Estimated by a model fitted to DFT

Q: What does estimated r2SCAN+rVV10 give for monoclinic Pt3Si (110) on a tetragonal TiAl3 (001) substrate?
A: The W_sep is 4.1 J/m2.

Task: estimate the estimated r2SCAN+rVV10 result for orthorhombic ZnGeN2 (010) on a monoclinic As2Te3 (001) substrate.
Answer: W_sep 0.6 J/m2